Values estimated by a neural network for real and hypothetical materials.

| formula | space group | theory | r2SCAN gap with the coupling [eV] |
|---|---|---|---|
| Fr2AsBr5 | I4mm, #107 | ML-r²SCAN + SOC | 2.78 |
| Y2In2MoO9 | P-1 | ML-r²SCAN + SOC | 2.47 |